Properties predicted by machine learning for possibly hypothetical materials.

1. Ca0.5Sr0.5TiO3/PbHf0.25Zr0.75O3, (001) orientation, at the in-plane lattice constant of KTa0.25Sb0.75O3: an ML model of a dielectric-dependent hybrid with spin–orbit coupling (remark: this method failed a lab check) VBM of Sr0.5Ca0.5TiO3 relative to PbZr0.75Hf0.25O3 -0.66 eV
2. PbZrO3/Pb0.5Ba0.5SnO3, (001) orientation, at the in-plane lattice constant of KNbO3: an ML model of a dielectric-dependent hybrid with spin–orbit coupling (remark: this method failed a lab check) VBM of PbZrO3 relative to Ba0.5Pb0.5SnO3 0.75 eV
3. SrSn0.75Ge0.25O3/NaSbO3 on LaScO3(001): an ML model of a dielectric-dependent hybrid with spin–orbit coupling (remark: this method failed a lab check) VBM of SrSn0.75Ge0.25O3 relative to NaSbO3 0.09 eV
4. AgSb0.25Nb0.75O3/Ba0.5Pb0.5Hf0.75Ti0.25O3, (001) orientation, at the in-plane lattice constant of SrHfO3: an ML model of a dielectric-dependent hybrid with spin–orbit coupling (remark: this method failed a lab check) VBM of AgNb0.75Sb0.25O3 relative to Ba0.5Pb0.5Hf0.75Ti0.25O3 0.02 eV
5. PbTiO3/CaZrO3, (001) orientation, at the in-plane lattice constant of NdScO3: an ML model of a dielectric-dependent hybrid with spin–orbit coupling (remark: this method failed a lab check) VBM of PbTiO3 relative to CaZrO3 1.55 eV
6. LaIn0.5Al0.5O3/NaSbO3, (001) orientation, at the in-plane lattice constant of SrTiO3: an ML model of a dielectric-dependent hybrid with spin–orbit coupling (remark: this method failed a lab check) VBM of LaAl0.5In0.5O3 relative to NaSbO3 0.66 eV
7. Bi0.5La0.5ScO3/Ba0.5Ca0.5Zr0.25Hf0.75O3, (001) orientation, at the in-plane lattice constant of KNbO3: an ML model of a dielectric-dependent hybrid with spin–orbit coupling (remark: this method failed a lab check) VBM of La0.5Bi0.5ScO3 relative to Ba0.5Ca0.5Zr0.25Hf0.75O3 1.38 eV
8. β-In0.5Al0.5GaO3/β-Ga1.5Al0.5O3, (001) orientation, at the in-plane lattice constant of β-Al0.25Ga1.75O3: an ML model of a dielectric-dependent hybrid with spin–orbit coupling (remark: this method failed a lab check) VBM of β-Al0.5In0.5GaO3 relative to β-Al0.5Ga1.5O3 0.23 eV
9. β-In0.5Al0.5GaO3/β-Al1.5In0.25Ga0.25O3, (001) orientation, at the in-plane lattice constant of β-Ga2O3: an ML model of a dielectric-dependent hybrid with spin–orbit coupling (remark: this method failed a lab check) VBM of β-Al0.5In0.5GaO3 relative to β-Al1.5In0.25Ga0.25O3 0.52 eV
10. β-Ga0.5Al1.5O3/β-AlGa0.5In0.5O3, (001) orientation, at the in-plane lattice constant of β-Al0.25Ga1.75O3: an ML model of a dielectric-dependent hybrid with spin–orbit coupling (remark: this method failed a lab check) VBM of β-Al1.5Ga0.5O3 relative to β-AlIn0.5Ga0.5O3 -0.39 eV
11. PbHfO3/BaGeO3 on Ba0.5Ca0.5TiO3(001): an ML model of a dielectric-dependent hybrid with spin–orbit coupling (remark: this method failed a lab check) VBM of PbHfO3 relative to BaGeO3 0.75 eV
12. PbTiO3/KNb0.5Ta0.5O3, (001) orientation, at the in-plane lattice constant of KNbO3: an ML model of a dielectric-dependent hybrid with spin–orbit coupling (remark: this method failed a lab check) VBM of PbTiO3 relative to KTa0.5Nb0.5O3 1.08 eV